CuC4NH3I [R-3]
functional: ML-r2SCAN and r2SCAN+rVV10
static relative permittivity: 4.78